Estimates from a network trained on simulations for real and hypothetical materials:

We ran ML-r2SCAN meta-GGA on V in dilute solid solution in bcc tantalum and found that its enthalpy of solution from the pure element is 0.31 eV. We ran ML-r2SCAN meta-GGA on a dilute Si solute in Ru (space group P63/mmc) and found that its enthalpy of solution from the pure element is -0.48 eV. We ran ML-r2SCAN meta-GGA on Pt in dilute solid solution in Ni (nickel) and found that its enthalpy of solution from the pure element is -0.13 eV. We ran ML-r2SCAN meta-GGA on a dilute P solute in Nb (space group Im-3m) and found that its enthalpy of solution from the pure element is -1.41 eV.